Estimates from a network trained on simulations for materials that may not exist (not first-principles results)

compound & method & remark & ideal work of separation (W_sep) [J/m2] \\
\hline
Pb(111) in contact with La2SiO5(−101) & ML-r²SCAN+rVV10 & this method failed a lab check & 0.5 \\
Sb(0001) in contact with baddeleyite-type ZrO2(−111) & ML-r²SCAN+rVV10 & this method failed a lab check & 0.4 \\
Cu(001) on Ti-ended Ti2GaC(0001) (211 MAX structure) & ML-r²SCAN+rVV10 & this method failed a lab check & 4.3 \\
Li(110) on ZnTiO3(0001) (ilmenite structure) & ML-r²SCAN+rVV10 & this method failed a lab check & 2.2 \\
AgMg(110) in contact with NaTaO3(010) & ML-r²SCAN+rVV10 & this method failed a lab check & 0.7 \\
Cu(001) in contact with tetragonal zirconia-type ZrO2(101) & ML-r²SCAN+rVV10 & this method failed a lab check & 1.1 \\
Co(0001) in contact with MgB2(10−11) & ML-r²SCAN+rVV10 & this method failed a lab check & 3.3 \\
Nb(110) in contact with Ti-ended CaTiO3(010) & ML-r²SCAN+rVV10 & this method failed a lab check & 2.4 \\
TiN(001) in contact with Ta2O5(110) & ML-r²SCAN+rVV10 & this method failed a lab check & 1.3 \\
Rh(111) on MoB(112) (α-MoB structure) & ML-r²SCAN+rVV10 & this method failed a lab check & 4.9 \\
Cr(110) on LiF(110) (rock salt structure) & ML-r²SCAN+rVV10 & this method failed a lab check & 0.7 \\
Os(0001) in contact with VC(110) & ML-r²SCAN+rVV10 & this method failed a lab check & 5.5 \\
CuZn(110) in contact with rutile-type GeO2(110) & ML-r²SCAN+rVV10 & this method failed a lab check & 1.2 \\
AgMg(110) in contact with Sb2O3(100) & ML-r²SCAN+rVV10 & this method failed a lab check & 0.3 \\
Os(0001) in contact with NaTaO3(010) & ML-r²SCAN+rVV10 & this method failed a lab check & 0.7 \\
Cr(110) on MoB(112) (α-MoB structure) & ML-r²SCAN+rVV10 & this method failed a lab check & 4.5 \\
K(110) in contact with AlF3(01−12) & ML-r²SCAN+rVV10 & this method failed a lab check & 0.7 \\
Sn(100) in contact with MgSiN2(100) & ML-r²SCAN+rVV10 & this method failed a lab check & 1.2 \\
Fe(110) on VN(110) (rock salt structure) & ML-r²SCAN+rVV10 & this method failed a lab check & 4.1 \\
Os(0001) in contact with ScB2(10−11) & ML-r²SCAN+rVV10 & this method failed a lab check & 4.2 \\
Mg(0001) on Zr-ended SrZrO3(101) (orthorhombic perovskite structure) & ML-r²SCAN+rVV10 & this method failed a lab check & 0.9 \\
Bi(0001) in contact with Li-ended LiAlO2(101) & ML-r²SCAN+rVV10 & this method failed a lab check & 0.3 \\
Mo(110) in contact with 4H-type SiC(11−20) & ML-r²SCAN+rVV10 & this method failed a lab check & 3.9 \\
Na(110) in contact with PdSi(011) & ML-r²SCAN+rVV10 & this method failed a lab check & 1.5 \\